Learned estimates of DFT results for known or invented materials (not simulated directly).

When AlGaN₂(0001) with a tungsten monoboride overlayer is calculated with ML-r2SCAN with HSE06 band edges (remark: this method failed a lab check), the electron barrier is 2.3 eV.